YbYO2F2 [P-1], O vacancy, in the growth that favours it most | ML-r²SCAN with HSE06 band edges (remark: further charges may be stable) | formation energy for E_F in the middle of the band gap: -0.44 eV
Mo2Te3Se [Pm], V_{Se}^0, Se-rich growth conditions | ML-r²SCAN+rVV10 | formation energy E_f: 3.16 eV
AuPt3 [Pm-3m] | ML-PBEsol + SOC | bulk resistivity at room temperature: 12.5 μΩ-cm
C16H22Ce2O14P4 [P-1] | ML-r²SCAN+rVV10 | shear modulus μ: 14.4 GPa
RaGaSiH [P3m1] | ML-r²SCAN+rVV10 | electron effective mass: 0.228 m_0
Y2ZnIn2 [I-42m] | ML-DFT-r2SCAN | K_0: 64 GPa
VCr2Na3O6 [C2/m] | ML-r²SCAN+U and HSE06 | static relative permittivity: 9.6
MgSi2GeTeSe6(10-1) surface [C2] | ML-DFT-r2SCAN | specific surface energy: 0.43 J/m^2
Au10Rh10NiCrMg2 [P4/mmm] | ML-DFT-r2SCAN | E_form: -0.11 eV per atom
Rh6LaBa2 [I-4m2] | ML-DFT-r2SCAN | K_0: 102 GPa
TlMn2Se3 [P-3m1] | ML-DFT-r2SCAN | predicted band gap: 0.00 eV
Nd4FeOSe6 [Pbcn] | ML-r²SCAN and HSE06 | static relative permittivity: 21.3
YSc2Mg6 [I-42d] | ML-DFT-r2SCAN | free-carrier plasma frequency: 2.93 eV
cubic ZrN(100) on β-In2S3(001) | ML-r²SCAN+rVV10 (remark: this method failed a lab check) | work per unit area to separate the interface into two free surfaces: 1.46 J/m^2
non-crystalline Y<sub>0.94</sub>Si<sub>0.06</sub>O<sub>1.27</sub>N<sub>0.17</sub> | ML-r²SCAN+rVV10 (remark: a learned potential made the glass) | density: 4.98 g/cc
Zn10Al4Tm5(100) surface [P4/mbm] | ML-DFT-r2SCAN | WF: 3.98 eV
germanium titanium oxynitride glass (Ge0.75Ti0.25O1.381N0.413) | ML-DFT-r2SCAN (remark: a learned potential made the glass) | energy of formation per atom: -1.92 eV per atom
GaPdCoFe(110) surface [F-43m] | ML-RPBE | E_ads(Cl) from RPBE: -1.04 eV
Ta0.67Sn0.23Zn0.1O2.23 glass | ML-r²SCAN+rVV10 (remark: a learned potential made the glass) | tensile modulus: 101 GPa
V3BaNS4 [Pm] | ML-r²SCAN, quasi-harmonic to first order | α_V/3 at 300 K (r2SCAN): 10.8 ppm/K
amorphous Si55Al36Mg9 oxide | ML-r²SCAN+rVV10 (remark: a learned potential made the glass) | density: 2.56 g/cc
Al0.5Ga0.5As/Al0.875Ga0.125As heterojunction, pseudomorphic on InP(001) | ML-HSE06 + SOC (remark: this method failed a lab check) | valence band offset of Al0.5Ga0.5As with respect to Al0.875Ga0.125As: 0.22 eV
PuNaS4 [P2_1/c] | ML-DFT-r2SCAN | E_form: -1.30 eV per atom
Sc2MnS4 [C2/m], F_{S}, defect formation energy minimized over growth conditions | ML-r²SCAN+rVV10 with HSE06 band edges (remark: further charges may be stable) | formation energy for E_F in the middle of the band gap: 0.56 eV